Machine-learning estimates, not calculations

surrogate r2SCAN+rVV10 predicts that trigonal B₂O₃ (011̄1)/cubic GaSb (110) has a work of separation of 0.22 J m⁻².